In place of calculations or measurements, all entries below give a machine-learned model's estimate of what the named method would yield. Some random noise has been added.

Turning to IrGa (relaxed from COD 1523837) on Si(111) with an extra Cr atom between lattice sites at the interface (remark: an idealized interface), the estimated DFT-r2SCAN segregation energy (negative when the best interface site is more stable than a site inside the semiconductor) amounts to about -1.5 eV.
Property: dopant segregation energy; system: the Ta interstitial at the interface between amorphous Hf0.6Mg0.4O1.6 and Si(100) (remark: an idealized interface; a learned potential made the glass); estimated DFT-r2SCAN value: -0.5 eV.
For the Ni(001)/Al2O3(11-20) (corundum structure) interface with 9.8 B atoms per square nanometre (remark: this method failed a lab check: a work of adhesion's change between two substrates), estimated r2SCAN+rVV10 gives the interfacial work of separation (both surfaces relaxed, impurity retained by the one that binds it more strongly) as about 1.78 J/m2.
We consider a film of Co(0001) on Al-terminated Ti2AlN(0001) (211 MAX type) with S at 0.23 monolayer coverage at the interface (remark: not checked against measurements), for which the estimated DFT-r2SCAN relaxed work of separation (impurity left on the energetically preferred surface) is about 2.2 J/m2.
With exchange and correlation described by estimated DFT-r2SCAN, the bulk-to-interface transfer energy (dopant energy at the best interface site minus that in the semiconductor) for a single Ni interstitial at the amorphous SiO2/SiGe3(001) interface (remark: an idealized interface; a learned potential made the glass) is 0.2 eV.
Entry for substitutional C in the interfacial region of Sr5Si3/SiGe(100) (remark: an idealized interface): estimated DFT-r2SCAN segregation energy (best interface site versus semiconductor bulk, negative values favour pile-up) = -0.60 eV.
Evaluating the interfacial segregation energy for an interstitial S atom at the interface of Y on Si(111) (remark: an idealized interface) with estimated DFT-r2SCAN gives -7.7 eV.
Checked the estimated DFT-r2SCAN relaxed work of adhesion for TiO2-terminated SrTiO3(001) (cubic perovskite type) covered first with 9.9e14 atoms/cm² of Cr and then with Ta(110) (remark: not checked against measurements) and got 2.13 J/m2.
Entry for the N_Si substitutional defect at the interface between VGe2 and Si(100) (remark: an idealized interface): estimated DFT-r2SCAN bulk-to-interface transfer energy (dopant energy at the best interface site minus that in the semiconductor) = -3.9 eV.
For the relaxed work of separation for the Tl(0001)-on-B-terminated W2B(001) (CuAl2 type) interface carrying F at 0.83 monolayer coverage (remark: this method has passed no lab check, and failed one on pairs that react), the estimated r2SCAN+rVV10 value is 0.7 J/m2.
Estimated DFT-HSE06 | the $\mathrm{F_{Si}}$–$\mathrm{Br_{Si}}$ complex in Si | binding energy (positive if they attract) (between neutral defects) | 2.7 eV
The relaxed work of separation (cost per unit area of detaching the film, with the impurity on the more favourable face) that estimated DFT-r2SCAN assigns to the Sn(100)/Li2O(111) (antifluorite type) interface with B impurities at 3.4e14 cm⁻² (remark: not checked against measurements) is about 0.70 J/m2.
[estimated DFT-r2SCAN] The segregation energy (minimum dopant energy over interface sites minus its energy within the semiconductor) for one O atom in an interstitial position in the interfacial region of NbAl3 (D022)/Si(100) (remark: an idealized interface) is -0.60 eV.
For the Ti5Si3 (Mn5Si3 type)/SiGe(100) heterointerface hosting one N atom in place of a host Si atom (remark: an idealized interface), the dopant segregation energy (best interface site relative to the semiconductor interior, negative if the interface is preferred) expected from estimated DFT-r2SCAN is -4.82 eV.
For reference, the estimated DFT-r2SCAN relaxed separation energy per unit area for the Nb(110)/SnO2(100) (rutile type) stack with 8.8 F atoms per square nanometre between the layers (remark: not checked against measurements) is 2.7 J/m2.
Density functional theory with estimated DFT-HSE06 puts the total vacancy-dopant binding energy for a vacancy decorated with two N and two Bi on adjacent substitutional sites in diamond cubic Si (remark: all defects neutral) at about 8.6 eV.
Density functional theory with estimated r2SCAN+rVV10 puts the relaxed separation work for In(101) on RuSi(110) (caesium chloride type) with 2.8 atoms/nm² of N between them (remark: this method has passed no lab check, and failed one on pairs that react) at about 1.31 J/m2.
Turning to a substitutional La atom neighboring a substitutional Ni atom in diamond cubic Si, the estimated DFT-HSE06 binding energy of the complex (energy cost of separating the pair) for neutral defects amounts to about 1.86 eV.
